Estimates from a network trained on simulations (not calculations):

Crystal  Theory  Remark  Schottky barrier height for electrons [eV]
Nb4AlC3(0001)/SrMg2As2(0001)  ML-r2SCAN+rVV10 with HSE06 band edges  this method failed a lab check  0.2